Learned estimates of DFT results.

[ML-r2SCAN+rVV10] Ra(C2H7ON4)(PO4) (P21/c): modulus of elasticity in shear = 13.1 GPa
[ML-r2SCAN+rVV10 with HSE06 band edges] Fm-3m Ag(111) on P3121 AlAsO4(01-12) (remark: this method failed a lab check): Φ_Bn = 2.06 eV
[ML-r²SCAN] MAX-phase InZr₂N: orientation-averaged linear expansion coefficient α(300 K) = 8.2 ×10⁻⁶ K⁻¹
[ML-r²SCAN] melt-quenched amorphous Zn₀.₄₇Ga₀.₃₈Sn₀.₁₅O₁.₃₄ (remark: a learned potential made the glass): static relative permittivity = 12.9